Surrogate-model predictions

orthorhombic ZrGe₂(010)/cubic Co(100) interface
functional: surrogate r2SCAN+rVV10
work of separation W_sep: 3.67 J/m2

Fd-3m LiGa(110) on I-42m Cu2ZnSiTe4(110)
functional: surrogate r2SCAN+rVV10
remark: this method failed a lab check: work of separation
work of separation W_sep: 0.98 J/m2

cubic LaS(100)/cubic HfC(100) interface
functional: surrogate r2SCAN+rVV10
work of separation W_sep: 1.19 J/m2

orthorhombic V₃B₄(001)/cubic InSb(110) interface
functional: surrogate r2SCAN+rVV10
remark: this method failed a lab check: work of separation
work of separation W_sep: 2.25 J/m2